| Formula | Functional | Remark | Electron barrier from the first layer into the second [eV] |
|---|---|---|---|
| ZnSe–In₀.₃₇₅Ga₀.₆₂₅As₀.₈₇₅P₀.₁₂₅ heterointerface, strained to ZnTe (001) | ML-HSE06+SOC | this method failed a lab check | -0.54 |
| Zn₀.₉₃₇₅Cd₀.₀₆₂₅Se₀.₁₈₇₅Te₀.₈₁₂₅–In₀.₈₇₅Ga₀.₁₂₅As₀.₈₁₂₅Sb₀.₁₈₇₅ heterointerface, strained to AlP₀.₀₆₂₅Sb₀.₉₃₇₅ (001) | ML-HSE06+SOC | this method failed a lab check | -1.25 |
| In₀.₂₅Ga₀.₇₅As₀.₃₁₂₅Sb₀.₆₈₇₅–In₀.₂₅Al₀.₄₃₇₅Ga₀.₃₁₂₅As₀.₃₁₂₅Sb₀.₆₈₇₅ heterointerface, strained to In₀.₅Al₀.₅As (001) | ML-HSE06+SOC | this method failed a lab check | 0.40 |
| GaAs–Si₀.₅₃₁₂₅Ge₀.₄₆₈₇₅ heterointerface, strained to Si (001) | ML-HSE06+SOC | this method failed a lab check | -0.21 |
| In₀.₃₇₅Al₀.₆₂₅N–Al₀.₉₃₇₅Ga₀.₀₆₂₅N heterointerface, strained to AlN (101̄0) | ML-HSE06+SOC | this method failed a lab check | 1.62 |
| Si₀.₀₉₃₇₅Ge₀.₉₀₆₂₅–Al₀.₄₃₇₅Ga₀.₅₆₂₅As₀.₃₇₅P₀.₆₂₅ heterointerface, strained to GaAs (001) | ML-HSE06+SOC | this method failed a lab check | -0.01 |
| ZnSe/In0.375Al0.625As0.75P0.25 on InP(001) | ML-HSE06+SOC | this method failed a lab check | 0.27 |
| In0.125Ga0.875As0.25Sb0.75/AlAs0.8125Sb0.1875 on InAs(110) | ML-HSE06+SOC | this method failed a lab check | 0.29 |
| In0.5625Al0.3125Ga0.125As/In0.125Ga0.875As0.8125P0.1875 on GaAs0.6875Sb0.3125(001) | ML-HSE06+SOC | this method failed a lab check | -0.01 |
| GaAs–Si₀.₆₈₇₅Ge₀.₂₈₁₂₅Sn₀.₀₃₁₂₅ heterointerface, strained to Si₀.₅Ge₀.₅ (001) | ML-HSE06+SOC | this method failed a lab check | -0.29 |
| In₀.₀₆₂₅Ga₀.₉₃₇₅N–Al₀.₅₆₂₅Ga₀.₄₃₇₅N heterointerface, strained to AlN (101̄0) | ML-HSE06+SOC | this method failed a lab check | 0.82 |
| In0.125Ga0.875As0.0625P0.9375/AlAs on GaAs0.4375P0.5625(001) | ML-HSE06+SOC | this method failed a lab check | -0.37 |
| Al₀.₂₅Ga₀.₇₅As₀.₀₆₂₅P₀.₆₂₅Sb₀.₃₁₂₅–GaP heterointerface, strained to Al₀.₉₃₇₅Ga₀.₀₆₂₅P (110) | ML-HSE06+SOC | this method failed a lab check | 0.48 |
| Mg₀.₂₅Zn₀.₇₅O–In₀.₁₈₇₅Ga₀.₈₁₂₅N heterointerface, strained to GaN (101̄0) | ML-HSE06+SOC | this method failed a lab check | -0.44 |
| In₀.₇₅Al₀.₁₈₇₅Ga₀.₀₆₂₅As–InAs₀.₈₁₂₅P₀.₁₈₇₅ heterointerface, strained to InP (001) | ML-HSE06+SOC | this method failed a lab check | -0.18 |
| GaAs–Zn₀.₅Cd₀.₅S₀.₂₅Se₀.₇₅ heterointerface, strained to Si₀.₈₇₅Ge₀.₁₂₅ (001) | ML-HSE06+SOC | this method failed a lab check | -0.39 |
| Hg₀.₁₈₇₅Zn₀.₈₁₂₅S–GaAs₀.₉₃₇₅P₀.₀₆₂₅ heterointerface, strained to GaAs (001) | ML-HSE06+SOC | this method failed a lab check | 0.22 |
| Ge₀.₉₆₈₇₅Sn₀.₀₃₁₂₅–Zn₀.₄₃₇₅Mg₀.₅₆₂₅S heterointerface, strained to GaAs (001) | ML-HSE06+SOC | this method failed a lab check | 0.35 |
| Al₀.₆₂₅Ga₀.₃₇₅As–In₀.₄₃₇₅Al₀.₁₈₇₅Ga₀.₃₇₅As heterointerface, strained to Zn₀.₇₅Cd₀.₂₅Se (001) | ML-HSE06+SOC | this method failed a lab check | -0.53 |
| InAs–ZnSe heterointerface, strained to InP (001) | ML-HSE06+SOC | this method failed a lab check | 0.77 |
| In₀.₃₇₅Ga₀.₆₂₅As–Al₀.₂₅Ga₀.₇₅As₀.₂₅P₀.₇₅ heterointerface, strained to GaAs₀.₈₁₂₅P₀.₁₈₇₅ (110) | ML-HSE06+SOC | this method failed a lab check | 0.48 |
| Cd₀.₆₂₅Mg₀.₃₇₅S₀.₁₈₇₅Se₀.₈₁₂₅–In₀.₄₃₇₅Ga₀.₅₆₂₅Sb heterointerface, strained to Al₀.₅₆₂₅Ga₀.₄₃₇₅Sb (001) | ML-HSE06+SOC | this method failed a lab check | 0.13 |
| Al₀.₄₃₇₅Ga₀.₅₆₂₅As₀.₅Sb₀.₅–GaAs₀.₅Sb₀.₅ heterointerface, strained to InP (001) | ML-HSE06+SOC | this method failed a lab check | -0.41 |
| Cd₀.₉₃₇₅Mg₀.₀₆₂₅S–Hg₀.₃₇₅Mg₀.₆₂₅S heterointerface, strained to MgS₀.₃₁₂₅Se₀.₆₈₇₅ (001) | ML-HSE06+SOC | this method failed a lab check | 0.08 |
| ZnO–In₀.₁₈₇₅Al₀.₅₆₂₅Ga₀.₂₅N heterointerface, strained to In₀.₀₄₅Ga₀.₉₅₅N (0001) | ML-HSE06+SOC | this method failed a lab check | 0.47 |
| In₀.₀₆₂₅Al₀.₆₈₇₅Ga₀.₂₅Sb–In₀.₈₇₅Ga₀.₁₂₅As₀.₁₂₅P₀.₈₇₅ heterointerface, strained to InAs (001) | ML-HSE06+SOC | this method failed a lab check | -0.98 |
| In₀.₃₇₅Ga₀.₆₂₅As–In₀.₁₂₅Al₀.₃₁₂₅Ga₀.₅₆₂₅Sb heterointerface, strained to GaAs (001) | ML-HSE06+SOC | this method failed a lab check | 0.42 |
| CdS₀.₅₆₂₅Te₀.₄₃₇₅–In₀.₁₂₅Al₀.₆₂₅Ga₀.₂₅As₀.₅Sb₀.₅ heterointerface, strained to GaP (001) | ML-HSE06+SOC | this method failed a lab check | 0.55 |
| In₀.₀₆₂₅Ga₀.₉₃₇₅P–Al₀.₅₆₂₅Ga₀.₄₃₇₅As₀.₃₁₂₅P₀.₆₈₇₅ heterointerface, strained to AlP (001) | ML-HSE06+SOC | this method failed a lab check | -0.28 |
| Zn₀.₆₂₅Cd₀.₃₇₅Te–Zn₀.₅₆₂₅Mg₀.₄₃₇₅Te heterointerface, strained to GaSb (110) | ML-HSE06+SOC | this method failed a lab check | 0.38 |
| InP–Al₀.₁₂₅Ga₀.₈₇₅As₀.₀₆₂₅Sb₀.₉₃₇₅ heterointerface, strained to InP (110) | ML-HSE06+SOC | this method failed a lab check | 0.42 |
| Si0.8125Ge0.1875/Si on GaAs(110) | ML-HSE06+SOC | this method failed a lab check | -0.09 |